{"formula": "Bi4Se3 (0001) (R-3m) deposited on LaCuO2 (01-12) (R-3m)", "xc": "ML-r²SCAN+rVV10 with HSE06 band edges", "remark": "this method failed a lab check", "φBn [eV]": 2.37}